# ML estimates for possibly hypothetical materials (not simulated directly)

VMg₅ (Cmmm, No. 65) by ML-DFT (r2SCAN) => bare plasma frequency ωpl 3.40 eV
CuRhSe₄ (P2₁/c, No. 14) by ML-DFT (r2SCAN) => bare plasma frequency ωpl 2.06 eV
ScNiRhCu (Pmmm, No. 47) by ML-DFT (r2SCAN) => bare plasma frequency ωpl 4.32 eV
PdPtAuCd (Pmmm, No. 47) by ML-DFT (r2SCAN) => bare plasma frequency ωpl 6.05 eV
CaSnBi (I4₁md, No. 109) by ML-r2SCAN+rVV10, from the Fermi surface => average plasma frequency ωp 2.96 eV
LiSr₃Al (Cmcm, No. 63) by ML-DFT (r2SCAN) => bare plasma frequency ωpl 2.30 eV
LaScZn11CoAg (C2/m) by ML-r2SCAN, from the Fermi surface => average plasma frequency ωp 3.15 eV
Au₂Ga₂Sn (P6₃/mmc, No. 194) by ML-DFT (r2SCAN) => bare plasma frequency ωpl 6.56 eV